Estimates for ideal, clean interfaces

- Pca21 HfO2(100) on F-43m LiZnN(100): surrogate r2SCAN+rVV10 work of separation 1 J/m²
- rhombohedral LiPb(10-11) grown on cubic Sc4C3(110): surrogate r2SCAN+rVV10 (remark: this method failed a lab check: work of separation) work of separation 1.87 J/m²